Estimated by a model fitted to DFT

- Pm$\bar{3}$m NbIr$_{3}$ (110) covered by Pm$\bar{3}$m HfIr$_{3}$ (111): estimated r2SCAN+rVV10 ideal work of separation (W$_{sep}$) 5.12 J m-2
- Pm-3m FeNi3(111) on P63/mmc Mg(0001): estimated r2SCAN+rVV10 ideal work of separation (W$_{sep}$) 2.8 J m-2
- P3$_{2}$21 SiO$_{2}$ (10$\bar{1}$0) covered by Fm$\bar{3}$m K$_{2}$SiF$_{6}$ (111): estimated r2SCAN+rVV10 ideal work of separation (W$_{sep}$) 0.52 J m-2
- I4/mcm Ba$_{3}$SiO$_{5}$ (001) covered by Cmcm Gd$_{3}$NbO$_{7}$ (010): estimated r2SCAN+rVV10 ideal work of separation (W$_{sep}$) 1.21 J m-2
- Mg (0001)/VSi$_{2}$ (0001) interface: estimated r2SCAN+rVV10 (remark: this method has passed no lab check, and failed one on pairs that react) separation work 1.95 J m-2
- R32 Ni$_{3}$Se$_{2}$ (10$\bar{1}$1) covered by Im$\bar{3}$m Ir$_{3}$Ge$_{7}$ (110): estimated r2SCAN+rVV10 ideal work of separation (W$_{sep}$) 1.59 J m-2
- Pmmn Ag3Sn(001) on F-43m BP(100): estimated r2SCAN+rVV10 (remark: this method failed a lab check: work of separation) ideal work of separation (W$_{sep}$) 1.77 J m-2
- F$\bar{4}$3m CdSe (110) covered by Pnma LaYO$_{3}$ (001): estimated r2SCAN+rVV10 ideal work of separation (W$_{sep}$) 1.14 J m-2
- P4/mmm K$_{2}$PdCl$_{4}$ (111) covered by Pnma NiSi (001): estimated r2SCAN+rVV10 (remark: this method failed a lab check: work of separation) ideal work of separation (W$_{sep}$) 1.25 J m-2
- R$\bar{3}$m Bi$_{4}$Te$_{3}$ (10$\bar{1}$1) covered by Cmcm TiSi$_{2}$ (001): estimated r2SCAN+rVV10 (remark: this method failed a lab check: work of separation) ideal work of separation (W$_{sep}$) 1.16 J m-2
- F$\bar{4}$3m CdS (111)A covered by P6$_{3}$/mmc ScTe (10$\bar{1}$0): estimated r2SCAN+rVV10 (remark: this method failed a lab check: work of separation) ideal work of separation (W$_{sep}$) 0.67 J m-2
- P6$_{3}$mc GaN (0001)B covered by Fm$\bar{3}$m ZrO$_{2}$ (111): estimated r2SCAN+rVV10 ideal work of separation (W$_{sep}$) 2.54 J m-2
- R$\bar{3}$c ScBO$_{3}$ (10$\bar{1}$1) covered by Pnma LaYO$_{3}$ (100): estimated r2SCAN+rVV10 ideal work of separation (W$_{sep}$) 1.23 J m-2
- Fd$\bar{3}$m Ge (100) covered by I4/mcm Pt$_{3}$Ge (112): estimated r2SCAN+rVV10 (remark: this method failed a lab check: work of separation) ideal work of separation (W$_{sep}$) 2.36 J m-2
- Fd$\bar{3}$m YPt$_{2}$ (110) covered by Fd$\bar{3}$m LaMg$_{2}$ (111): estimated r2SCAN+rVV10 ideal work of separation (W$_{sep}$) 3.11 J m-2
- I$\bar{4}$ Zr$_{3}$Te (100) covered by Pm$\bar{3}$m YPd$_{3}$ (100): estimated r2SCAN+rVV10 ideal work of separation (W$_{sep}$) 3.38 J m-2
- Ccce AuSn$_{4}$ (110) covered by P$\bar{3}$m1 NiTe$_{2}$ (0001): estimated r2SCAN+rVV10 ideal work of separation (W$_{sep}$) 0.6 J m-2
- Pmn21 TaIrTe4(001) on P-62m Pd2Si(0001): estimated r2SCAN+rVV10 ideal work of separation (W$_{sep}$) 1.21 J m-2
- Pm-3m TaIr3(110) on F-43m BN(110): estimated r2SCAN+rVV10 (remark: this method failed a lab check: work of separation) ideal work of separation (W$_{sep}$) 2.23 J m-2
- Al3Sc(111) on IrSi(011) (MnP structure): estimated r2SCAN+rVV10 (remark: this method has passed no lab check, and failed one on pairs that react) separation work 3.06 J m-2
- Fm$\bar{3}$m HfO$_{2}$ (111) covered by Fm$\bar{3}$m AcH$_{2}$ (111): estimated r2SCAN+rVV10 (remark: this method failed a lab check: work of separation) ideal work of separation (W$_{sep}$) 0.95 J m-2
- Fm$\bar{3}$m LiI (111) covered by Pnma PdSi (011): estimated r2SCAN+rVV10 (remark: this method failed a lab check: work of separation) ideal work of separation (W$_{sep}$) 0.42 J m-2
- I$\bar{4}$ ZnGa$_{2}$Se$_{4}$ (100) covered by Pnma PtGe (011): estimated r2SCAN+rVV10 (remark: this method failed a lab check: work of separation) ideal work of separation (W$_{sep}$) 0.57 J m-2
- P6$_{3}$/mcm Hf$_{5}$Si$_{3}$ (10$\bar{1}$0) covered by P6/mmm HfB$_{2}$ (10$\bar{1}$1): estimated r2SCAN+rVV10 ideal work of separation (W$_{sep}$) 4.26 J m-2
- P$\bar{3}$m1 SrMg$_{2}$N$_{2}$ (10$\bar{1}$1) covered by C2/c SrAl$_{4}$O$_{7}$ (100): estimated r2SCAN+rVV10 ideal work of separation (W$_{sep}$) 0.87 J m-2
- P4/mmm FePt (001) covered by Fd$\bar{3}$m ScNi$_{2}$ (100): estimated r2SCAN+rVV10 ideal work of separation (W$_{sep}$) 4.24 J m-2
- R$\bar{3}$m NaScO$_{2}$ (10$\bar{1}$4) covered by Pm$\bar{3}$m HoMg (110): estimated r2SCAN+rVV10 (remark: this method failed a lab check: work of separation) ideal work of separation (W$_{sep}$) 1.12 J m-2
- Fm$\bar{3}$m TaC (100) covered by P6$_{3}$/mmc Ti$_{2}$InN (0001): estimated r2SCAN+rVV10 ideal work of separation (W$_{sep}$) 3.94 J m-2
- I$\bar{4}$2d SiO$_{2}$ (110) covered by Pmc2$_{1}$ ScAlN$_{2}$ (010) [wurtzite (10-10)]: estimated r2SCAN+rVV10 ideal work of separation (W$_{sep}$) 2.72 J m-2
- Pd (001)/V$_{2}$C (110) interface: estimated r2SCAN+rVV10 (remark: this method has passed no lab check, and failed one on pairs that react) separation work 4.56 J m-2
- Be (0001)/PbO (001) interface: estimated r2SCAN+rVV10 (remark: this method failed a lab check: a work of adhesion's change between two substrates) separation work 0.41 J m-2
- F$\bar{4}$3m GaAs (100) covered by Fd$\bar{3}$m LaRh$_{2}$ (110): estimated r2SCAN+rVV10 (remark: this method failed a lab check: work of separation) ideal work of separation (W$_{sep}$) 2.76 J m-2